Estimates, from a fitted model

Table. ML-estimated band gap [eV].
CoBiSeCl2 | 1.2
Ga1.83Cu0.17S2.7 | 2.6
RbCd(LaO2)3 | 4.2
K7BaBi2B15O30 | 3.5
CdHg5GeTe5S3 | 0.76
Cs2PtCl1.2I4.8 | 1.4
Y0.1Al0.9N | 5.1
Cs4La3BiTe8 | 1.3
KZnO1.25S0.75 | 3.0
Y4Ti(STe)4 | 0.21
CsLaS4Sn | 3.0
AgEu(SO4)2 | 2.6
Hg2LaInTe5 | 0.9
Zn0.85Hg0.15Te | 1.5
Na0.33K0.67AsSe2 (Cc) | 1.9
BaSb0.004TeAs0.006 | 3.1